A fitted model's guesses for real and hypothetical materials (not simulated directly):

[ML-HSE06] tetragonal CaMnTi2O6 in No. 137: highest magnetic moment on any atom = 4 μ_B
[ML-r²SCAN] cubic Mn6Ir2C in No. 225: highest magnetic moment on any atom = 3.4 μ_B